Estimated by a model fitted to DFT

We ran ML-predicted r²SCAN+rVV10 on Mo(110) in contact with W₂B(101) (remark: this method has passed no lab check, and failed one on pairs that react) and found that its work of separation is 5.49 J m⁻². We ran ML-predicted r²SCAN+rVV10 on an orthorhombic Fe₃Al₂Si₄(001)/orthorhombic ScSi(111) stack and found that its work of separation is 2.75 J m⁻². When Fm-3m LiI(110) on Pnma LaInO3(100) is calculated with ML-predicted r²SCAN+rVV10, the work of separation is 1.11 J m⁻². When Al(111) in contact with Zr-terminated SrZrO₃(010) is calculated with ML-predicted r²SCAN+rVV10 (remark: this method failed a lab check: a work of adhesion's change between two substrates), the work of separation is 1.16 J m⁻². We ran ML-predicted r²SCAN+rVV10 on a tetragonal MnPd(001)/SnSe(010) (Cmcm) stack (remark: this method failed a lab check: work of separation) and found that its work of separation is 1.75 J m⁻². We ran ML-predicted r²SCAN+rVV10 on an orthorhombic Ti₃B₄(001)/tetragonal NbIr(110) stack and found that its work of separation is 4.16 J m⁻². We ran ML-predicted r²SCAN+rVV10 on an orthorhombic CuSe₂(010)/hexagonal AlN(112̄0) stack (remark: this method failed a lab check: work of separation) and found that its work of separation is 0.71 J m⁻². When a cubic PrH₂(111)/cubic Tl₂PtCl₆(110) stack is calculated with ML-predicted r²SCAN+rVV10 (remark: this method failed a lab check: work of separation), the work of separation is 1.59 J m⁻². We ran ML-predicted r²SCAN+rVV10 on Cr(110) in contact with LaOCl(001) (remark: this method failed a lab check: a work of adhesion's change between two substrates) and found that its work of separation is 0.74 J m⁻². When a tetragonal Ba₂CaWO₆(001)/rhombohedral CuFeO₂(011̄2) stack is calculated with ML-predicted r²SCAN+rVV10, the work of separation is 1.6 J m⁻². We ran ML-predicted r²SCAN+rVV10 on P4/nmm BiOBr(001) on P21/c NdS2(010) and found that its work of separation is 0.43 J m⁻². When a tetragonal Ga₂AsP(100) [zincblende (110)]/cubic Mg₂Sn(110) stack is calculated with ML-predicted r²SCAN+rVV10, the work of separation is 0.92 J m⁻².